ML-r2SCAN gives La2Zn3P in Fmmm, orthorhombic a position of the reflectivity dip of 508 nm.
ML-r2SCAN predicts that YRu2RhC in P4/mmm, tetragonal has a position of the reflectivity dip of 642 nm.
ML-r2SCAN predicts that ZrTa2Ga2 in P4/mbm, tetragonal has a position of the reflectivity dip of 553 nm.
ML-r2SCAN predicts that Zr12Co3Ni6Rh2Au in Cm has a position of the reflectivity dip of 451 nm.
ML-r2SCAN gives Ba2Pd7Ni12 in Pm, monoclinic a position of the reflectivity dip of 492 nm.
ML-r2SCAN predicts that Mg18Zr4Fe3Sn8 in P6_3/mmc, hexagonal has a position of the reflectivity dip of 528 nm.
ML-r2SCAN gives Sr3V6Ga15MoIr3 in P4mm, tetragonal a position of the reflectivity dip of 495 nm.
ML-r2SCAN gives SrGa(BO3)2 in R-3, rhombohedral a position of the reflectivity dip of 566 nm.